Compound, Space group, System, Theory, Remark, Result
Sr2Nb2O7, Ima2, -, ML-r2SCAN meta-GGA, -, highest lattice vibrational frequency 912 cm-1
Hf₄Ir₇Ge₆, #229, -, ML-r2SCAN meta-GGA, -, phonon free energy F_ph(298 K) -30 meV atom⁻¹
GaTiS2, P-6m2, -, ML-r2SCAN meta-GGA, -, C44 16 GPa
RaSiO₃, #19, at 300 K, ML-r²SCAN+U+rVV10, -, phonon thermal conductivity for a grain size of 100 nm 1.1 W/mK
a-Se₀.₇₅Sb₀.₁₉Si₀.₀₆, -, -, ML-r²SCAN+rVV10, a learned potential made the glass, average atomic coordination 2
Hf₂Sc₄In₃Sb₃, #194, -, ML-r²SCAN+rVV10, -, longitudinal sound velocity 4.4 km s⁻¹
Pd₈SnTe₂, #12, -, ML-r2SCAN meta-GGA, -, interband ε_2 at 5 eV 6.2
Pd₅CdAs, #123, -, ML-r2SCAN meta-GGA, -, C66 80 GPa
LuCr₂Cu₅O₁₁, #71, -, ML-r²SCAN+U, -, mean atomic volume 10 Å^3/atom
Sr₃Cu₂Al₉, #71, -, ML-r2SCAN meta-GGA, -, ν 0.20
Hf₂CuAl, #38, -, ML-r2SCAN meta-GGA, -, reflectivity at 450 nm 41 %
TiInAg₄AsSe₅, #121, -, ML-HSE06 hybrid DFT, -, birefringence Δn 0.07